ML estimates for materials that may not exist.

We ran ML-r²SCAN+rVV10 on CsNaYHoCd₂Br₁₂ (space group Cmcm) and found that its electron effective mass is 0.59 m_e. We ran ML-r2SCAN on Mg₄HfN₄ (space group P4₁22) and found that its electron effective mass is 0.35 m_e. We ran ML-r2SCAN on CsTeF₅ (caesium pentafluorotellurate(IV)) (space group Pnma) and found that its electron effective mass is 1.60 m_e. When Cs₂Pa₂O₇ (space group Imma) is calculated with ML-r2SCAN, the electron effective mass is 10.3 m_e. When Pb₂CdBr₆ (space group P-31m) is calculated with ML-r²SCAN+rVV10, the electron effective mass is 0.55 m_e. We ran ML-r²SCAN+rVV10 on C₂₀H₂₄Cl₄N₆Sr₂ (space group P-1) and found that its electron effective mass is 6.9 m_e. When Cs₂BaCeS₄ (space group P2/m) is calculated with ML-r²SCAN+rVV10, the electron effective mass is 26.6 m_e. When C₁₇H₁₂N₂O₃ (space group Cc) is calculated with ML-r²SCAN+rVV10, the electron effective mass is 7.5 m_e. We ran ML-r2SCAN on PbCa₆O₈ (space group Fm-3m) and found that its electron effective mass is 0.50 m_e. We ran ML-r²SCAN+rVV10 on C12H16CaN12O16K2 (space group C2/m) and found that its electron effective mass is 3.9 m_e. When Ca₂ZnBi₂ (space group Cmc2₁) is calculated with ML-r²SCAN+rVV10, the electron effective mass is 0.235 m_e. When RbNaAl₂Cr₄O₁₆ (space group P-1) is calculated with ML-r²SCAN+rVV10, without spin-orbit coupling, over all directions, the electron effective mass is 9.7 m_e. When PbBeF4 (space group Pnma) is calculated with ML-r²SCAN+rVV10, the electron effective mass is 1.05 m_e. When CsNpCl6 (space group R-3m) is calculated with ML-r²SCAN+rVV10, the electron effective mass is 8.8 m_e. We ran ML-r²SCAN+U on Cs2KVOF5 (space group I4mm) and found that its electron effective mass is 16.9 m_e. We ran ML-r²SCAN+rVV10 on K₂Hf₃N₁₀O₂₄ (space group R-3) and found that its electron effective mass is 11.5 m_e.